Values estimated by a neural network for possibly hypothetical materials

| compound | symmetry | system | functional | remark | result |
|---|---|---|---|---|---|
| a-Ga$_{8}$Te$_{81}$S$_{11}$ (at.%) | - | - | ML-r²SCAN+rVV10 | a learned potential made the glass | ΔE$_{form}$ 0.00 eV per atom |
| YHf2Zr3Si4 | P4/mbm | (201) surface | ML-DFT (r2SCAN) | - | E$_{vac}$ − E$_{F}$ 3.82 eV |
| Te-doped Ti at 700 K | - | - | ML-DFT (r2SCAN) | - | free energy change per solute atom on segregation from the bulk to grain boundaries -0.44 eV |
| a-SiO$_{2}$–TiO$_{2}$ (64 mol% SiO$_{2}$, 36 mol% TiO$_{2}$) | - | - | ML-r²SCAN with HSE06's shift | a learned potential made the glass; this method failed a lab check | predicted Tauc optical gap 4.73 eV |
| Cu(110) [Fm$\bar{3}$m] contact on YF$_{3}$(010) [Pnma] | - | - | ML-r²SCAN+rVV10 with HSE06 band edges | this method failed a lab check | n-SBH 3.39 eV |
| K2Cd(SeO3)2 | R-3m | - | ML-DFT (r2SCAN) | without LO-TO splitting | ω$_{max}$(Γ) 817 cm⁻¹ |
| Ba$_{3}$BN$_{3}$ | Pmma | (011) face | ML-r²SCAN+rVV10 | - | E$_{vac}$ − E$_{VBM}$ 1.75 eV |
| K3AgMo2O8 | P-3m1 | - | ML-DFT (r2SCAN) | without LO-TO splitting | ω$_{max}$(Γ) 933 cm⁻¹ |
| gadolinium aluminate | P6$_{3}$cm | (10$\bar{1}$0) face, from the bulk band edges | ML-hybrid DFT (HSE06) | - | E$_{vac}$ − E$_{VBM}$ 6.09 eV |
| a-In$_{18}$Si$_{22}$Te$_{60}$ (at.%) | - | - | ML-r²SCAN+rVV10 | a learned potential made the glass | ΔE$_{form}$ -0.11 eV per atom |
| KRb₃NbTl₂I₄Br₆ | P3, trigonal | - | ML-r²SCAN+rVV10 | without LO-TO splitting | ω$_{max}$(Γ) 208 cm⁻¹ |
| a-Ga$_{36}$Sb$_{23}$Se$_{41}$ (at.%) | - | - | ML-r²SCAN+D3 | a learned potential made the glass | energy of formation per atom -0.38 eV per atom |
| LiGaSe2 | I-42d | Li migration by the vacancy mechanism, charge: 1, path: the easiest | ML-HSE06 on a learned potential's paths | - | barrier height for migration 0.58 eV |
| GdY$_{4}$Si$_{4}$Ru$_{2}$C | Pmmm | - | ML-DFT (r2SCAN) | - | plasma frequency 2.46 eV |
| ReSbO$_{6}$ | P4/mmm | - | ML-DFT (r2SCAN) | - | predicted band gap 1.45 eV |
| amorphous HfO$_{1.22}$N$_{0.52}$ on top of single-layer MoTe$_{2}$ | - | - | ML-r²SCAN with hybrid band edges | a learned potential made the glass; this method failed a lab check | conduction band offset E$_{c}$(Hf$_{1}$O$_{1.22}$N$_{0.52}$) − E$_{c}$(MoTe$_{2}$) 1.44 eV |
| Sr$_{7}$Hf(BO$_{3}$)$_{6}$ | R$\bar{3}$ | - | ML-DFT (r2SCAN) | - | hole effective mass 11.0 m0 |
| BiSc3(BO3)4 | P-1 | (11-2) surface, from the bulk band edges | ML-DFT (r2SCAN) | - | E$_{vac}$ − E$_{VBM}$ 6.88 eV |
| BaSrZr$_{2}$SeS$_{5}$ | Pmc2$_{1}$ | (001) face | ML-r²SCAN+rVV10 | - | E$_{vac}$ − E$_{VBM}$ 5.52 eV |
| BaMg$_{2}$Al$_{2}$N$_{4}$ | Cm | - | ML-DFT (r2SCAN) | - | hole effective mass 1.60 m0 |
| MnS(100) [Fm$\bar{3}$m] covered by SrCl$_{2}$(111) [Fm$\bar{3}$m] | - | - | ML-r²SCAN+rVV10 with HSE06 band edges | - | valence band offset E$_{v}$(SrCl$_{2}$) − E$_{v}$(MnS) -2.94 eV |
| HgCd$_{2}$BeTe$_{4}$ | I$\bar{4}$ | - | ML-r²SCAN+rVV10 | - | effective mass of electrons 0.110 m0 |
| EuCl3 | P21/m | - | ML-r²SCAN+rVV10 | without LO-TO splitting | ω$_{max}$(Γ) 263 cm⁻¹ |
| Sr$_{2}$BeSbAs | Cmc2$_{1}$ | - | ML-r²SCAN+rVV10 | - | hole effective mass 0.36 m0 |
| Cr(OH)I$_{2}$ | Fddd | - | ML-r²SCAN+U | - | predicted band gap 1.38 eV |
| BiLuMoO$_{6}$ | P$\bar{3}$1c | (0001) face | ML-DFT (r2SCAN) | - | γ$_{surf}$ 0.38 J m-2 |
| Ca$_{10}$Hf$_{3}$Ti$_{2}$O$_{20}$ | P$\bar{1}$ | - | ML-DFT (r2SCAN) | - | effective mass of electrons 2.8 m0 |
| Sr3NiO4 | I4/mmm | neutral O vacancy, O-rich | ML-r²SCAN+U | - | formation energy E$_{f}$ 4.76 eV |
| Sr(IO$_{3}$)$_{2}$·H$_{2}$O | C2/c | - | ML-DFT (r2SCAN) | - | hole effective mass 4.7 m0 |
| HgNi$_{2}$Cl$_{6}$ | C222 | - | ML-DFT (r2SCAN) | - | high-frequency dielectric constant ε$_{∞}$ (r2SCAN) 3.81 |
| K$_{2}$CaZn$_{2}$O$_{4}$ | C2/m | - | ML-DFT (r2SCAN) | - | hole effective mass 3.14 m0 |
| CsCa4AsC3O12 | P4/nmm | temperature: 300 | ML-DFT (r2SCAN) | - | Tr(κ$_{L}$)/3 of the isotopically pure material at 300 K (BTE, r2SCAN functional) 1.38 W/(m·K) |